Learned estimates of DFT results (not first-principles results):

With ML-r2SCAN+rVV10, we obtain for RbK2Sb2Br9 [P-3m1] a hole mass of 0.77 m_e.
With ML-r2SCAN+rVV10, we obtain for a-(Nb2O5)0.59(La2O3)0.41 (remark: a learned potential made the glass) a density of 5.33 g/cm³.
Calculations on Ti5Se4 [I4/m] with ML-LDA yield an estimated band gap of 0.00 eV.
Calculations on amorphous Zr62Hf24Y14 oxide with ML-r2SCAN with HSE06's shift (remark: a learned potential made the glass; this method failed a lab check) yield an estimated Tauc gap of 5.18 eV.
Calculations on Sc3AlCr4Pd2O14 [Imma] (at 300 K) with ML-r2SCAN+U yield an isotopically pure lattice thermal conductivity of 11.4 W/(m K).
Calculations on trigonal MgI2(0001)/tetragonal ScVO4(101) with ML-r2SCAN+rVV10 (remark: this method failed a lab check) yield a work of separation of 0.28 J/m².
With ML-r2SCAN, we obtain for a film of Hf3Mg on amorphous HfO2 (remark: a learned potential made the glass) a unrelaxed work of separation of 2.90 J/m².
With ML-r2SCAN with HSE06 band edges, we obtain for a Sr-on-Na substitution (Sr_Na) in Cs2NaAs3O9 [R3] (at the allowed chemical potentials that minimize its formation energy) (remark: further charges may be stable) a formation energy with Fermi level in mid gap of 0.05 eV.
With ML-HSE06 on a learned potential's paths, we obtain for Ba vacancy (V_Ba) diffusion in CdBa7Se8 [F-43m] (ion charge: 2, path: the easiest) a migration barrier of 1.09 eV.
Calculations on Cr2UO6 [P3m1] with ML-r2SCAN+U (remark: without LO-TO splitting) yield a highest zone-center phonon of 743 cm-1.
Calculations on W(110) on Li2SiO3(100) (lithium metasilicate structure) with ML-r2SCAN+rVV10 with HSE06 band edges yield an electron barrier of 2.63 eV.
Calculations on a-(ZrO2)0.742(SiO2)0.183(Li2O)0.075 with ML-r2SCAN+rVV10 (remark: a learned potential made the glass) yield a Young's modulus of 118 GPa.
Calculations on amorphous Zr51Y26Ti23 oxide with ML-r2SCAN with HSE06's shift (remark: a learned potential made the glass; this method failed a lab check) yield an estimated Tauc gap of 4.47 eV.
Calculations on MgPO3 [Cmcm] with ML-PBEsol+U yield a static dielectric constant of 7.3.
Calculations on monolayer MoSe2 on Bi(01-12) with ML-r2SCAN+rVV10 yield a unrelaxed work of separation of 0.36 J/m².
With ML-r2SCAN+U+rVV10 and HSE06, we obtain for Na7Fe7MoBr31 [Cmmm] an electronic permittivity of 3.66.
Calculations on RaSc2O4 [Pnma] with ML-HSE06 yield an estimated band gap of 4.58 eV.
Calculations on ErCu3O2(SeO3)2F [Pmmn] with ML-r2SCAN yield an electron effective mass of 4.0 m_e.
With ML-r2SCAN, we obtain for SrTi4O9 [P4/n] an electronic permittivity of 4.01.
Calculations on Mg4Si4Sn3Ge7 [I-4] with ML-r2SCAN yield a hole mass of 0.39 m_e.
With ML-r2SCAN, we obtain for Y2PtAs2 [Ibam] a bulk modulus of 97 GPa.
With ML-r2SCAN, we obtain for the (001) surface of Ba2Pt4Ga3Bi [P-4m2] a work function of 2.72 eV.
With ML-r2SCAN, we obtain for a (0 1 0) slab of C32H34N2O2S2 [P-1] a surface energy of 0.04 J/m2.
Calculations on the ReB2–Ge(111) interface with ML-r2SCAN with HSE06 band edges (remark: this method failed a lab check) yield an electron barrier of 0.56 eV.